According to ML-r2SCAN+rVV10, Pm-3m LaPd3(111) on Pm-3n V3Ge(110) has a contact potential of -0.21 eV.